Estimated by a model fitted to DFT

ML-estimated HSE06 run on monoclinic ZrO2, Mo on Zr's site next to Sc on Zr's site finished: pair binding energy for a Fermi level at the host's own trapped hole's level = 0.01 eV
surrogate HSE06 run on wurtzite AlN in P63mc, single Al vacancy with a vacancy on the Al sublattice as its nearest neighbour (remark: shallow levels aren't counted) finished: ε(-4/-5) − E_V = 3.67 eV
ML-r2SCAN run on Al2O3 in R-3c, Ba migration by the vacancy mechanism, corundum, on Al's site, paired with a vacancy of Al, charge -4 finished: migration barrier = 2.67 eV
surrogate HSE06 run on HfO2 in Pca21, lutetium replacing a hafnium atom next to an extra, interstitial copper atom finished: binding energy of the pair in charge state -4 = -0.02 eV
ML-HSE06 run on ZB GaAs, one S atom in place of a host As atom paired with the Ta-on-Ga substitution at nearest-neighbour distance (remark: shallow levels aren't counted) finished: +2/+1 charge-state transition energy above the VBM = 0.34 eV
ML-predicted HSE06 run on wurtzite GaN, barium replacing a gallium atom next to phosphorus at a nitrogen site finished: Fermi-level-dependent binding energy at the valence band's top = 1.92 eV
surrogate HSE06 run on silicon, complex of the Pd-on-Si substitution and Sn occupying one Si site at nearest-neighbour separation finished: pair binding energy (Pd_Si(+2) + Sn_Si(0) → Pd_Si–Sn_Si(+2)) = 0.24 eV
ML-predicted r2SCAN run on SiC in P63mc, interstitial In atom in the +1 charge state, 4H finished: rate-limiting migration barrier = 2.25 eV
estimated r2SCAN run on TiO2 in P42/mnm, F migration by the interstitial mechanism, rutile, charge +1 finished: kinetic barrier to long-range diffusion = 1.5 eV
ML-HSE06 run on ZrSiO4 in I41/amd, Zn at a Zr site next to a missing O atom (remark: shallow levels aren't counted) finished: transition level above valence band (0/-2) = 4.16 eV
estimated HSE06 run on 2H-WSe2 in P63/mmc, Ti on W's site next to interstitial Ni finished: binding energy, neutral complex from neutral partners = 1.42 eV
ML-estimated HSE06 run on HfZrO4 in Pc, nearest-neighbor pair of a Mg_Zr substitution and substitutional Al on the Hf sublattice, an ordered alloy (remark: shallow levels aren't counted) finished: energy of the -1/-3 transition above the valence band top = 1.68 eV